# Predictions of a model fitted to DFT for known or invented materials (not simulated directly)

amorphous GeSiTe (atomic ratio Ge:Si:Te = 30:41:29) by ML-r2SCAN meta-GGA (remark: a learned potential made the glass) => static dielectric constant 18.0
Ti7Mn8Ga (space group P63/m) by ML-r2SCAN meta-GGA => energy of formation -0.14 eV/atom
monolayer arsenene supported on Ru(10-11) by ML-r2SCAN+rVV10 => unrelaxed work of separation 2.89 J/m²
Y(0001)/TiN(110) by ML-r2SCAN+rVV10 (remark: this method failed a lab check) => work of separation 3.53 J/m²
hexagonal YPt<sub>3</sub>B<sub>2</sub> (space group #191) by ML-PBEsol + spin-orbit coupling => phonon-limited resistivity at 300 K 52 μΩ cm
orthorhombic Cd<sub>17</sub>I<sub>16</sub>Br<sub>16</sub> (space group #71) by ML-r2SCAN+rVV10 => energy of formation -0.83 eV/atom
monoclinic Mg<sub>3</sub>ZnO<sub>4</sub> (space group #8), chlorine substituting for oxygen (ClO) by ML-HSE06 hybrid DFT (remark: further charges may be stable) => transition level above valence band (+1/0) 4.24 eV
orthorhombic calcium fluoride (space group #62), hydrogen interstitial (H<sub>i</sub>), at the chemical potential limit most favorable to the defect by ML-r2SCAN with HSE06 band edges (remark: further charges may be stable) => formation energy with Fermi level in mid gap 2.07 eV